ML estimates for materials that may not exist.

[ML-r²SCAN+rVV10 with HSE06 band edges] rhombohedral InSe(0001) on BaO2(110): barrier height for holes going from InSe to BaO2 = -0.2 eV
[ML-r²SCAN] Zn5Ag3 [I4/mcm]: bulk resistivity at room temperature = 9 micro-ohm cm
[an ML model of a learned potential] amorphous Si50Sc47Sr3 oxynitride with 34% N: volumetric mass density = 3.3 g/cc
[ML-r²SCAN] Cd in Cu at 550 K: Gibbs energy of GB segregation = -0.5 eV
[ML-r²SCAN+rVV10] amorphous Ta49Hf30Zr13Nb8 oxide (remark: a learned potential made the glass): volumetric mass density = 7.6 g/cc
[ML-r²SCAN and HSE06] Cr2ReO6 [P42/mnm]: static dielectric constant κ = 15
[ML-r²SCAN] InGaAs2(001)/YCo5 interface: interfacial energy per unit area (γ_int) = 0.2 J/m^2
[ML-r²SCAN+U+rVV10] Mo2Br3Cl3 [Aem2, orthorhombic]: effective mass of a hole (m*h) = 5 mₑ
[ML-HSE06 with spin–orbit coupling] CdSe/In0.625Al0.375As on ZnTe(001) (remark: this method failed a lab check): barrier height for holes going from CdSe to In0.625Al0.375As = -0.7 eV
[ML-HSE06 with spin–orbit coupling] In0.4375Ga0.5625As/In0.1875Ga0.8125Sb on GaAs(001) (remark: this method failed a lab check): barrier height for holes going from In0.4375Ga0.5625As to In0.1875Ga0.8125Sb = -1.1 eV
[ML-r²SCAN] Sc4Ru2ZnGa [R-3m, rhombohedral], neutral Ga vacancy defect, gallium chemical potential at its upper limit: defect formation enthalpy ΔHf = 1.7 eV
[ML-r²SCAN+rVV10] CuPd(110) bonded to C(110) (diamond structure) (remark: this method failed a lab check): interface separation energy = 3.8 J/m^2
[ML-r²SCAN] NaBaSr [Pnma, orthorhombic], (111) facet: γ_surf = 0.3 J/m^2
[ML-r²SCAN] Hf3GaSiN2 [P3m1], (10-11) surface: γ_surf = 1.4 J/m^2
[ML-r²SCAN] Mg2AgGa5 [I4/mmm, tetragonal], interchange of one Ag atom and one Ga atom, charge: 0: antisite pair formation energy (nearby sites) = -0.1 eV
[ML-r²SCAN on a learned potential's paths] Mn2TiO4 [P4122, tetragonal], Mn_i diffusion, ion charge: 2, path: the easiest: migration barrier = 0.6 eV
[ML-r²SCAN with HSE06 band edges] Ba2Ge [Pnma, orthorhombic], In atom occupying a Ge lattice site (remark: further charges may be stable): donor level (+/0) above Ev = 0.1 eV
[ML-r²SCAN+rVV10] Mg2InS4 [R-3m, rhombohedral], (0001) facet: workfunction = 6.9 eV
[ML-r²SCAN] U2AlFeNi3Pd [P-3m1, trigonal]: G = 48 GPa
[ML-r²SCAN] CaNaI3 [R-3, rhombohedral], (01-15) facet: γ_surf = 0.2 J/m^2
[ML-PBEsol] CaYGaGe [Amm2], (011) surface: γ_surf = 1.0 J/m^2
[ML-r²SCAN+rVV10 with HSE06 band edges] MgCd3Te4 [Amm2, orthorhombic], Ir atom occupying a Mg lattice site (remark: further charges may be stable): acceptor level (0/-) above Ev = 1.4 eV
[ML-r²SCAN+rVV10 with HSE06 band edges] Ca(110) contact to CuCl(110) (remark: this method failed a lab check): n-type barrier height = 0.6 eV
[ML-HSE06 with spin–orbit coupling] GaP0.1875As0.8125–Hg0.125Cd0.875S0.6875Se0.3125 heterointerface, strained to GaAs (110) (remark: this method failed a lab check): barrier height for holes going from GaAs0.8125P0.1875 to Hg0.125Cd0.875S0.6875Se0.3125 = 0.8 eV
[ML-HSE06] Cd3SiO5 [P4/nmm, tetragonal], F atom occupying an O lattice site (remark: further charges may be stable): donor level (+/0) above Ev = 2.5 eV
[ML-RPBE] ScPt2Si [Cmcm, orthorhombic], (112) facet: CO adsorption energy (RPBE) = -1.0 eV
[ML-r²SCAN] CsTi2As2O [Pmmn, orthorhombic]: predicted Eg = 0.0 eV
[ML-HSE06] BaZn2F6 [P42/mnm, tetragonal]: optical dielectric constant = 2.2
[ML-r²SCAN] Ag8TeI6 [R-3, rhombohedral]: formation enthalpy = -0.2 eV per atom
[ML-r²SCAN+U] NaCo(PO4)(OH) [P-1, triclinic]: formation enthalpy = -1.9 eV per atom
[ML-r²SCAN] AgGeF3 [Cmc21], (010) surface: ionization potential = 6.4 eV
[ML-r²SCAN] ZnTe(001)/TaPd2 interface: interfacial energy per unit area (γ_int) = 0.9 J/m^2